# Learned estimates of DFT results (not calculations)

formula & space group & system & theory & remark & result \\
\hline
AlAs(110)/Sr2Ta2O7(010) & - & - & ML-r²SCAN+rVV10 with HSE06 band edges & - & VBO (film − the substrate) 3.76 eV \\
Sr5As3O12F & P-1 & - & ML-DFT (r2SCAN) & - & bulk modulus 71 GPa \\
Sn2Ir2Mg3 & C2/m & - & ML-DFT (r2SCAN) & - & bulk modulus 97 GPa \\
LaAl0.75Lu0.25O3/NaTa0.25Nb0.75O3 heterojunction, (001) orientation, at the in-plane lattice constant of NaSbO3 & - & - & an ML model of a dielectric-dependent hybrid + SOC & this method failed a lab check & CBO (second layer − the first layer) -2.66 eV \\
Y2Ti2O7(100) on top of Li3P(0001) & - & - & ML-r²SCAN+rVV10 & this method failed a lab check & W_sep 1.32 J/m² \\
a-CoMgFe (atomic ratio Co:Mg:Fe = 89:6:5) & - & - & ML-DFT (r2SCAN) & a learned potential made the glass & material density 8.25 g/cm3 \\
ZnBaC & R-3m & (01-18) slab & ML-r²SCAN+rVV10 & - & WF 2.38 eV \\
aluminum nitride & P63mc & Zr incorporated on the Al sublattice & ML-PBE0 & further charges may be stable & transition level ε(0/-) measured from the VBM 5.61 eV \\
beta-bismuth niobate & - & (0 1 1) slab, from the bulk band edges & ML-DFT (r2SCAN) & - & ionization potential (IP) 6.80 eV \\
KTaO3/Ba0.5Pb0.5Hf0.75Ti0.25O3 heterojunction, (001) orientation, at the in-plane lattice constant of Ba0.5Sr0.5TiO3 & - & - & an ML model of a dielectric-dependent hybrid + SOC & this method failed a lab check & CBO (second layer − the first layer) 0.64 eV \\
YScO3(100) on top of TiSi2(010) [Fddd] & - & - & ML-r²SCAN+rVV10 & this method failed a lab check & W_sep 1.76 J/m² \\
HfLiRbF6 & P-31c & - & ML-r²SCAN+U, with HSE06's ε∞ & - & static dielectric constant κ 6.19 \\